Estimates from a network trained on simulations for possibly hypothetical materials (not simulated directly):

Crystal & Space group & Theory & CIE 1976 lightness \\
\hline
BBi$_2$Y$_6$ & P$\bar{6}$2m & ML-r2SCAN & 70.1 \\
CuGeTa$_4$ & P4/mcc & ML-r2SCAN & 78.4 \\
NiPtSc$_2$ & P4/mmm & ML-r2SCAN & 69.5 \\
MnS$_5$ & Cmcm & ML-r²SCAN+rVV10 & 71.0 \\
PPd & P4/mmm & ML-r2SCAN & 81.3 \\
SrPd2Mn4 & I4/mmm & ML-r2SCAN & 75.0 \\
Ag$_4$YZn$_2$ & I4/mmm & ML-r2SCAN & 84.0 \\
Y3Pd2In & P4/mmm & ML-r2SCAN & 74.5 \\
GaRu$_2$Ti$_3$ & P4/mmm & ML-r2SCAN & 80.0 \\
Ag$_7$Cd$_2$In$_2$ & Imm2 & ML-r2SCAN & 89.1 \\
Ca$_2$Ge$_3$Mg$_2$ & Cmcm & ML-r2SCAN & 74.8 \\
Al$_5$CuRh$_6$ & Cmmm & ML-r2SCAN & 76.4 \\
ScAlIn & P-62m & ML-r2SCAN & 79.1 \\
Ca$_4$ScSn$_3$ & I4/mcm & ML-r2SCAN & 75.1 \\
Ga$_{11}$Ti$_4$Zn & P4mm & ML-r2SCAN & 80.1 \\
Ca2ZrNb3N5 & Pnma & ML-r2SCAN & 70.6 \\
NbSb$_2$Zr$_6$ & P$\bar{6}$2m & ML-r2SCAN & 78.8 \\
Co$_2$La$_2$Ni & Immm & ML-r2SCAN & 80.4 \\
BNV$_3$ & P$\bar{3}$m1 & ML-r2SCAN & 79.4 \\
Ga$_3$Pt$_3$Sc$_{13}$Te$_3$ & C2/m & ML-r2SCAN & 73.1 \\
Ga$_5$Pt$_3$Y$_2$ & Cmc2$_1$ & ML-r2SCAN & 78.3 \\
Mg3Ir2Si & Fd-3m & ML-r2SCAN & 76.7 \\
SeSiY$_2$ & R$\bar{3}$m & ML-r2SCAN & 65.5 \\
Al$_{12}$La$_3$NiSn$_4$ & Cm & ML-r2SCAN & 83.5 \\